SnZr3 (No. 44), zirconium vacancy hopping, path: the easiest / ML-r2SCAN on a learned potential's paths / diffusion barrier 0.7 eV